Compound & Symmetry & Theory & High-frequency relative permittivity \\
\hline
BaCeP2 & R-3m & ML-r2SCAN & 13.5 \\